Estimates for ideal, clean interfaces

surrogate r2SCAN+rVV10 run on Cr (110) deposited on V2C (110) (remark: this method has passed no lab check, and failed one on pairs that react) finished: work of separation W_sep = 3.95 J m-2
surrogate r2SCAN+rVV10 run on film of CrB (010) on NbIr (100) finished: work of separation W_sep = 5.56 J m-2
surrogate r2SCAN+rVV10 run on film of MnIr (110) on GaF3 (10-14) (remark: this method failed a lab check: work of separation) finished: work of separation W_sep = 1.49 J m-2
surrogate r2SCAN+rVV10 run on film of Ba2PbO4 (001) on Ba3TiS5 (001) finished: work of separation W_sep = 0.66 J m-2
surrogate r2SCAN+rVV10 run on film of Rb2PtCl6 (100) on SnO2 (100) finished: work of separation W_sep = 0.23 J m-2
surrogate r2SCAN+rVV10 run on film of CdZnTe2 (112) [zincblende (110)] on AgAlSe2 (101) finished: work of separation W_sep = 0.53 J m-2
surrogate r2SCAN+rVV10 run on film of TmNiSb (110) on BaSrTi2O6 (100) [perovskite (110)] finished: work of separation W_sep = 1.67 J m-2
surrogate r2SCAN+rVV10 run on film of 1T'-MoTe2 (001) on ScAlCO (01-12) (remark: this method failed a lab check: work of separation) finished: work of separation W_sep = 0.52 J m-2
surrogate r2SCAN+rVV10 run on Sr (001) deposited on Ta-terminated TaB2 (0001) (remark: this method has passed no lab check, and failed one on pairs that react) finished: work of separation W_sep = 1.75 J m-2
surrogate r2SCAN+rVV10 run on film of Pt2B (10-10) on Ti3AlN (111) finished: work of separation W_sep = 4.86 J m-2
surrogate r2SCAN+rVV10 run on film of Cd (10-11) on CaNb2O4 (100) (remark: this method failed a lab check: work of separation) finished: work of separation W_sep = 1.24 J m-2
surrogate r2SCAN+rVV10 run on film of MnPd (001) on Si (110) (remark: this method failed a lab check: work of separation) finished: work of separation W_sep = 3.56 J m-2
surrogate r2SCAN+rVV10 run on film of Gd3BiO3 (20-1) on Pr2O2Se (0001) finished: work of separation W_sep = 1.28 J m-2
surrogate r2SCAN+rVV10 run on R32 Ni3Se2(01-12) on Fm-3m Pb(100) finished: work of separation W_sep = 0.77 J m-2
surrogate r2SCAN+rVV10 run on P-6m2 NbN(10-10) on I-42m Ag2BaGeS4(110) (remark: this method failed a lab check: work of separation) finished: work of separation W_sep = 0.7 J m-2
surrogate r2SCAN+rVV10 run on film of ZrAl3 (001) on YAg (110) finished: work of separation W_sep = 2.46 J m-2